All results below come from a machine-learned surrogate that estimates what the named method would give; none is a calculation or measurement. Some random noise has been added.

The table lists the ML-HSE06 association energy (positive means attraction) for neutral pair from neutral constituents for interstitial Li next to interstitial vanadium in diamond-cubic Ge (Fd-3m) as about 0.7 eV.
Next is a fluorine–zinc defect pair (F_{Si}–Zn_{i}) in zinc blende SiGe (an ordered alloy), where ML-HSE06 puts the pairing energy for neutral pair from neutral constituents (isolated defects minus complex) at about 3.29 eV.
Turning to the C-Li pair (C_{Si}–Li_{i}) in zinc-blende Si0.5Ge0.5 (ordered arrangement of the alloy atoms), the ML-HSE06 pairing energy for neutral defects (> 0 is attractive) amounts to 0.4 eV.
We report the ML-HSE06 binding energy (positive if they attract) (between neutral defects) for a Mg-on-Si substitution neighboring a Ga-on-Si substitution in zinc-blende SiGe (an ordered alloy) as 0.4 eV.
